{"formula": "rubidium silver telluride (RbAgTe)", "sg": "No. 198", "xc": "ML-r2SCAN meta-GGA", "static dielectric constant": 9.6}
{"formula": "K2SiF6", "sg": "No. 186", "xc": "ML-r2SCAN meta-GGA", "static dielectric constant": 5.39}
{"formula": "AuV2S4", "sg": "Imm2", "xc": "ML-r²SCANh", "static dielectric constant": 13.8}
{"formula": "rubidium terbium oxide (RbTbO2)", "sg": "No. 166", "xc": "ML-r²SCANh", "static dielectric constant": 14.4}